{"compound": "SrVO2(O2)", "space_group": "P-1", "method": "ML-r2SCAN+U and HSE06", "static k value": 9.2}